Estimated by a model fitted to DFT

With surrogate HSE06, we obtain for a pair made of a N substitutional on C and Cr at an interstitial site in 4H-silicon carbide [P6$_{3}$mc] a complex binding energy for (N$_\text{C}$–Cr$_\text{i}$)$^{••}$ from N$_\text{C}^{•}$ + Cr$_\text{i}^{•}$ (positive = bound) of -0.37 eV.

Calculations on a vacancy of O next to interstitial Cu in monoclinic HfO2 [P21/c] with estimated HSE06 yield a complex binding energy for (V$_\text{O}$–Cu$_\text{i}$)$^{••••}$ from V$_\text{O}^{••}$ + Cu$_\text{i}^{••}$ (positive = bound) of -0.62 eV.